formula  space group  theory  predicted bandgap [eV]
actinium copper oxide Ac₂CuO₄  #139  ML-HSE06 hybrid DFT  2.48
Sr7InN4  Cc  ML-HSE06 hybrid DFT  0.00
SrBi2O4  I4/mmm  ML-HSE06 hybrid DFT  1.07
YTl2O  Pmn21  ML-HSE06 hybrid DFT  0.00
gadolinium copper oxide GdCu₇O₁₂  #204  ML-HSE06 hybrid DFT  1.57
mercury dibromide  #166  ML-HSE06 hybrid DFT  2.74
lithium antimonide Li₃Sb₁₁  #8  ML-HSE06 hybrid DFT  0.28
Br₁₅I₄Te₂Ti₆  #82  ML-HSE06 hybrid DFT  1.57